Estimates from a network trained on simulations for materials that may not exist:

BiCu₂Rb₄As in Pna2₁, orthorhombic was studied in ML-DFT (r2SCAN), where its shear modulus equals 6.8 GPa.
CuMoC2O4NH5 in P-1 was studied in ML-DFT (r2SCAN), where its shear modulus equals 14.1 GPa.
Within ML-DFT (r2SCAN), Hf₂Ta₇NaC₉ in Amm2, orthorhombic is found to have a shear modulus of 159 GPa.
Fe₃NiO₅F in P2, monoclinic was studied in ML-r2SCAN+U, where its shear modulus equals 78 GPa.